Approximate values from a learned model for possibly hypothetical materials (not calculations):

ML-DFT (r2SCAN) gives YAs/BeTe(001) an interfacial energy of 0.21 J m-2.
ML-DFT (r2SCAN) gives Ti₅Ge₃/ZnSe(001) an interfacial energy of 0.31 J m-2.
ML-DFT (r2SCAN) gives YB₁₂/InGaP₂(001) an interfacial energy of 1.27 J m-2.
ML-DFT (r2SCAN) gives MoNi₄/GaN(0001) an interfacial energy of 2.07 J m-2.